However they are worded, all statements below give machine-learned estimates of the named method's results, not calculations or measurements. Some random noise has been added.

For reference, the estimated HSE06 pairing energy (energy released on pairing) for neutral defects for the S(Te)–Sb(Te) pair in cadmium telluride is 0.56 eV.
For a complex of lanthanum substituting for aluminum and silicon substituting for nitrogen in 2H-aluminium nitride, the estimated HSE06 binding energy of the complex for neutral pair from neutral constituents (isolated defects minus complex) is about 1.6 eV.
For the relaxed separation work of Ta (110) on Ti<sub>5</sub>Si<sub>3</sub> (10-10) (Mn5Si3 structure) with 4.0 atoms/nm² of N where the two meet (remark: not checked against measurements), estimated r2SCAN yields 3.93 J m-2.
If you need the interface segregation energy (lowest-energy interface site minus semiconductor bulk site) for the Cu interstitial sitting between the V<sub>3</sub>Pd film and the SiGe (110) surface (remark: an idealized interface), estimated r2SCAN gives -2.4 eV.
Evaluating the Eb (neutral defects, positive means attraction) for a complex of the zirconium interstitial and carbon on a lattice site in Ge (germanium) with estimated HSE06 gives about 0.6 eV.
The entry for interstitial O at an interface site in the NbB<sub>2</sub> (AlB2 type)/Si (110) stack (remark: an idealized interface) records the estimated r2SCAN bulk-to-interface segregation energy as -0.5 eV.
We report the estimated HSE06 complex binding energy for neutral pair from neutral constituents (positive means attraction) for F on P's site next to S on P's site in zinc-blende InP (F-43m) as about 0.9 eV.
Going by estimated r2SCAN, the relaxed work of adhesion for TiAl (101)/Ta<sub>2</sub>C (01-12) (anti-CdI2 structure) with 5.3 F atoms per square nanometre between film and substrate (remark: not checked against measurements) should be 1.4 J m-2.
Within estimated r2SCAN, the separation energy per unit area (after relaxation, impurity kept on the side that minimizes the energy) for HfC (001) (rock salt structure) coated with TiN (001), with N at 0.60 monolayer coverage at the boundary (remark: not checked against measurements) comes to 0.52 J m-2.
The estimated r2SCAN result for the segregation energy per dopant atom of one Sc atom in an interstitial position at the Ge (111) face beneath a layer of CoSi<sub>2</sub> (remark: an idealized interface) is about -2.2 eV.
The binding energy Eb (neutral defects, positive means attraction) for the (Cr_{Si} + Cd_{Si}) complex in zinc-blende SiGe (ordered alloy), according to estimated HSE06, is about 0.51 eV.
